Surrogate-model predictions

S substituting for O directly beside the Y_Hf substitutional defect in monoclinic HfO2 in P21/c was studied in ML-predicted HSE06 (remark: shallow levels aren't counted), where its transition level for +3/+1 relative to the VBM equals 1.7 eV.